However they are worded, all statements below give machine-learned estimates of the named method's results, not calculations or measurements. Some random noise has been added.

Within the ML-HSE06 approximation, the neutral-state binding energy for a complex of a single Ti interstitial and substitutional vanadium on the Ge site at nearest-neighbour separation in Ge (Fd-3m) takes the value 2.0 eV.
Using ML-HSE06, we find that the neutral complex binding energy for the nearest-neighbour pair of In substituting for Ge and Cd on the Ge sublattice in rutile GeO2 is 0.1 eV.
We report the ML-r2SCAN+rVV10 interfacial work of separation (both surfaces relaxed, impurity retained by the one that binds it more strongly) for an interface holding F at a dose of 9.2e14 cm^-2 between In(101) and rutile-type RuO2(110) (remark: this method has passed no lab check, and failed one on pairs that react) as 1.9 J/m².
Note that the ML-HSE06 neutral-pair binding energy for the Sc interstitial in the first coordination shell of one F atom in place of a host Te atom in zinc-blende CdTe is 1.94 eV.
Result for a pair of adjacent defects in silicon comprising the Hf_i defect and the Ge-on-Si substitution, ML-HSE06 level, association energy (energy released on pairing, with all species neutral): 0.4 eV.
ML-r2SCAN puts the solute segregation energy (energy with the dopant at its preferred interface site less that with it in the semiconductor) for the La (fcc)/Si(110) interface with an extra vanadium atom between lattice sites (remark: an idealized interface) at -1.9 eV.
Here the pair stabilization energy (energy saved by combining two neutral defects into a neutral complex) for the Zn-on-Hf substitution adjacent to an interstitial S atom in Hf0.5Zr0.5O2 in hafnia's polar orthorhombic form, with Hf and Zr in alternate (001) planes is given by ML-HSE06 as 3.8 eV.
Density functional theory with ML-HSE06 puts the neutral-interstitial binding energy for a monovacancy with four C substituted in its first shell in germanium after capturing the Ni_i defect at 2.1 eV.
Method: ML-HSE06; property: pair stabilization energy (energy saved by combining two neutral defects into a neutral complex); structure: a single Ag interstitial adjacent to an extra Na atom between lattice sites in zircon, ZrSiO4; value: 0.6 eV.
Applied to an interface holding 0.19 ML of S between NiAl(110) and rock salt-type HfN(001) (remark: this method has passed no lab check, and failed one on pairs that react), ML-r2SCAN+rVV10 gives the work of separation (relaxed, with the impurity staying on whichever surface gives the lower energy) as about 1.8 J/m².
Checked the ML-HSE06 pair binding energy for the H interstitial paired with substitutional Sn on the Al site at nearest-neighbour distance in AlN (P63mc) (remark: all defects neutral) and got 1.3 eV.
The table lists the ML-HSE06 pairwise binding energy for one vanadium atom in place of a host Ge atom next to Ag at a site normally held by Si in SiGe, ordered as zinc blende (the real alloy is random) (remark: all defects neutral) as about 1.3 eV.
If you need the neutral-pair binding energy for an extra Ru atom between lattice sites immediately neighbouring the N interstitial in diamond, ML-HSE06 gives 6.1 eV.
In this work, the pairing energy (isolated neutral defects minus neutral pair, positive if bound) for a complex of substitutional Cu on the Si site and substitutional Ba on the Si site at nearest-neighbour separation in SiGe at the ML-HSE06 level is 1.0 eV.
According to ML-r2SCAN, the interfacial work of separation for Mo(110) bonded to antifluorite-type Na2O(111) with Mg at a coverage of 1/4 ML in between (remark: not checked against measurements) equals 1.6 J/m2.
